Machine-learning estimates, not calculations

- Pt3Sn (111) on BaO-terminated cubic perovskite-structured BaZrO3 (001): estimated r2SCAN+rVV10 (remark: this method failed a lab check: a work of adhesion's change between two substrates) interfacial cleavage energy 0.88 J m-2
- LaYO3 (110) [Pnma] on K3P (10-10) [P63/mmc]: estimated r2SCAN+rVV10 work of separation (WoS) 0.77 J m-2
- Au (110) [Fm-3m] on Ti3Se4 (10-10) [P63/m]: estimated r2SCAN+rVV10 work of separation (WoS) 1.62 J m-2
- Mg (0001) on zircon-structured ZrSiO4 (101): estimated r2SCAN+rVV10 (remark: this method failed a lab check: a work of adhesion's change between two substrates) interfacial cleavage energy 1.28 J m-2